{"formula": "SrB₄O₇", "sg": "Pmn2₁, orthorhombic", "xc": "ML-HSE", "αel [Å³ per formula unit]": 9.3}